formula; symmetry; case; theory; four phonon percent of heat carrying phonons scattering
BaLa2CuO5; P4/mbm; evaluated at temperature T = 300 K; ML-r2SCAN meta-GGA; 9.5
CsCdI3; Pnma; evaluated at temperature T = 300 K; ML-r2SCAN+rVV10; 13.1
Ga2S3; I4_1/amd; evaluated at temperature T = 300 K; ML-r2SCAN meta-GGA; 7.4
NdEu2O4Br; P4/mmm; evaluated at temperature T = 300 K; ML-r2SCAN meta-GGA; 10.2
CaTb2S4; Pmmn; evaluated at temperature T = 300 K; ML-r2SCAN meta-GGA; 5.79
BaHf6O13; R-3; evaluated at temperature T = 300 K; ML-r2SCAN meta-GGA; 4.00
Fr3BAs2; C2/c; evaluated at temperature T = 300 K; ML-r2SCAN+rVV10; 19.8
Zn6FeRhO9; P6_3/mmc; evaluated at temperature T = 300 K; ML-r2SCAN+U; 9.8
Mg2AlSbO6; R3; evaluated at temperature T = 300 K; ML-r2SCAN meta-GGA; 2.59
Mg3As2; P321; at 300 K; ML-r2SCAN meta-GGA; 8.3
CsRb2Cd3Br9; C2/c; evaluated at temperature T = 300 K; ML-r2SCAN+rVV10; 21.8
Ba2SiTe2S2; P2_1; evaluated at temperature T = 300 K; ML-r2SCAN+rVV10; 7.4